Surrogate-model predictions

HfO2 in Pca21, Mn substituting for Hf next to Zr replacing a Hf atom
functional: ML-estimated HSE06
binding energy of the complex formed via Mn_Hf(-3) + Zr_Hf(0) → Mn_Hf–Zr_Hf(-3): 0.1 eV